ML-HSE06+SOC predicts that CdS0.6875Te0.3125/GaAs0.0625Sb0.9375 on InP(110) (remark: this method failed a lab check) has a band offset VBM(CdS0.6875Te0.3125) − VBM(GaAs0.0625Sb0.9375) of -1.3 eV.
ML-HSE06+SOC predicts that the junction between In0.0625Al0.9375As0.6875P0.3125 and Al0.6875Ga0.3125As0.625Sb0.375, strained to AlP (001) (remark: this method failed a lab check) has a band offset VBM(In0.0625Al0.9375As0.6875P0.3125) − VBM(Al0.6875Ga0.3125As0.625Sb0.375) of -1.0 eV.